Surrogate-model predictions

* benitoite-type BaTiSi₃O₉(0001)/rhombohedral CdCl₂(0001) interface: ML-r2SCAN+rVV10 work per unit area to separate the interface into two free surfaces 0.5 J/m^2
* anti-ThCr2Si2-type Gd₂BiO₂(103)/tetragonal Th₂N₂Te(101) interface: ML-r2SCAN+rVV10 (remark: this method failed a lab check: work of separation) work per unit area to separate the interface into two free surfaces 1 J/m^2
* Pd(111) on Nb-ended Nb2AlC(0001) (211 MAX structure): ML-r2SCAN+rVV10 (remark: this method has passed no lab check, and failed one on pairs that react) reversible work per unit area to separate the interface into two free surfaces 5.5 J/m^2
* Fm-3m Ar(110) on F-43m CuCl(110): ML-r2SCAN+rVV10 work per unit area to separate the interface into two free surfaces 0.2 J/m^2
* orthorhombic ScAlO₃(110)/rhombohedral YOF(0001) interface: ML-r2SCAN+rVV10 work per unit area to separate the interface into two free surfaces 0.8 J/m^2
* P63/mmc Dy(0001) on I4/mmm ZrH2(101): ML-r2SCAN+rVV10 work per unit area to separate the interface into two free surfaces 2.2 J/m^2
* P42/mnm IrO2(100) on Pna21 BeSiN2(010): ML-r2SCAN+rVV10 (remark: this method failed a lab check: work of separation) work per unit area to separate the interface into two free surfaces 2.1 J/m^2
* rutile RuO₂(101)/cubic Li₃Sb(111) interface: ML-r2SCAN+rVV10 (remark: this method failed a lab check: work of separation) work per unit area to separate the interface into two free surfaces 1.7 J/m^2
* L12 HfIr₃(111)/α-Cr₂O₃(0001) interface: ML-r2SCAN+rVV10 (remark: this method failed a lab check: work of separation) work per unit area to separate the interface into two free surfaces 2.8 J/m^2
* Pb(001) on VB(101) (CrB structure): ML-r2SCAN+rVV10 (remark: this method has passed no lab check, and failed one on pairs that react) reversible work per unit area to separate the interface into two free surfaces 1.7 J/m^2
* P21/c La2Si2O7(011) on I4/mmm BaO2(001): ML-r2SCAN+rVV10 work per unit area to separate the interface into two free surfaces 0.7 J/m^2
* monoclinic TaTe₂(201̄)/rhombohedral Bi₂Se₃(0001) interface: ML-r2SCAN+rVV10 (remark: this method failed a lab check: work of separation) work per unit area to separate the interface into two free surfaces 0.3 J/m^2
* monoclinic TaSb₂(101̄)/hexagonal Zr(101̄0) interface: ML-r2SCAN+rVV10 work per unit area to separate the interface into two free surfaces 2.6 J/m^2
* Pnma ScAlO3(001) on Fm-3m Cs2PbCl6(110): ML-r2SCAN+rVV10 work per unit area to separate the interface into two free surfaces 0.6 J/m^2
* orthorhombic BaPd(111)/tetragonal WSi₂(001) interface: ML-r2SCAN+rVV10 work per unit area to separate the interface into two free surfaces 2.3 J/m^2
* tetragonal Hf₅Te₄(100)/tetragonal CuGaS₂(110) interface: ML-r2SCAN+rVV10 (remark: this method failed a lab check: work of separation) work per unit area to separate the interface into two free surfaces 1.1 J/m^2
* Fm-3m NdTe(100) on F-43m GaP(110): ML-r2SCAN+rVV10 (remark: this method failed a lab check: work of separation) work per unit area to separate the interface into two free surfaces 0.9 J/m^2
* body-centered tetragonal In(110)/trigonal CaMg₂Sb₂(0001) interface: ML-r2SCAN+rVV10 (remark: this method failed a lab check: work of separation) work per unit area to separate the interface into two free surfaces 0.7 J/m^2
* orthorhombic CaTiO₃(001)/monoclinic HfSe₃(001) interface: ML-r2SCAN+rVV10 work per unit area to separate the interface into two free surfaces 0.4 J/m^2
* P63/mmc K3Bi(0001) on R-3m Bi2Te2S(0001): ML-r2SCAN+rVV10 work per unit area to separate the interface into two free surfaces 0.4 J/m^2
* cubic YIr₂(110)/cubic Co₂MnSi(211) interface: ML-r2SCAN+rVV10 work per unit area to separate the interface into two free surfaces 3.9 J/m^2
* Hf(0001) on top of PdSi(111): ML-r2SCAN+rVV10 (remark: this method has passed no lab check, and failed one on pairs that react) reversible work per unit area to separate the interface into two free surfaces 4 J/m^2
* P63/mmc Ru(0001) on P63/mmc MnAs(10-10): ML-r2SCAN+rVV10 work per unit area to separate the interface into two free surfaces 2.8 J/m^2
* rhombohedral Ni₃S₂(101̄1)/cubic YPd₃(100) interface: ML-r2SCAN+rVV10 work per unit area to separate the interface into two free surfaces 2.6 J/m^2
* tetragonal SnO₂(100)/tetragonal PtS(101) interface: ML-r2SCAN+rVV10 work per unit area to separate the interface into two free surfaces 0.7 J/m^2
* Pm-3m ScRh3(100) on Fd-3m HfW2(111): ML-r2SCAN+rVV10 work per unit area to separate the interface into two free surfaces 6.2 J/m^2
* P41212 SiO2(101) on Cmc21 Si2N2O(010): ML-r2SCAN+rVV10 work per unit area to separate the interface into two free surfaces 2.4 J/m^2
* AlB2-type YSi₂(101̄0)/rhombohedral Pt₂Te₃(0001) interface: ML-r2SCAN+rVV10 work per unit area to separate the interface into two free surfaces 0.5 J/m^2
* hexagonal Ti(0001)/cubic AlAs(110) interface: ML-r2SCAN+rVV10 (remark: this method failed a lab check: work of separation) work per unit area to separate the interface into two free surfaces 2.6 J/m^2
* cubic TiN(100)/hexagonal SrCuAs(0001) interface: ML-r2SCAN+rVV10 (remark: this method failed a lab check: work of separation) work per unit area to separate the interface into two free surfaces 0.6 J/m^2
* tetragonal PdHg(110)/tetragonal CoSn₂(101) interface: ML-r2SCAN+rVV10 work per unit area to separate the interface into two free surfaces 1.8 J/m^2
* R-3m RbTmO2(0001) on Pnma Ca3SiO(110): ML-r2SCAN+rVV10 work per unit area to separate the interface into two free surfaces 0.4 J/m^2